Predictions of a model fitted to DFT for possibly hypothetical materials (not first-principles results).

1. amorphous SiO2/HfO2 with an oxide layer of 75% Sc and 25% Sn: ML-r2SCAN (remark: a learned potential made the glass; this method failed a lab check; the HfO2 is largely crystalline) threshold shift -0.15 V
2. (Mo,Bi)Ox-inserted amorphous SiO2/HfO2 (inserted cations: 50% Mo, 50% Bi): ML-r2SCAN (remark: a learned potential made the glass; this method failed a lab check; the HfO2 is largely crystalline) threshold shift -0.49 V
3. (B,Nb)Ox-inserted amorphous SiO2/HfO2 (inserted cations: 50% B, 50% Nb): ML-r2SCAN (remark: a learned potential made the glass; this method failed a lab check; the HfO2 is largely crystalline) threshold shift -0.19 V
4. (Pm,Li)Ox-inserted amorphous SiO2/HfO2 (inserted cations: 75% Pm, 25% Li): ML-r2SCAN (remark: a learned potential made the glass; this method failed a lab check; the HfO2 is largely crystalline) threshold shift -0.67 V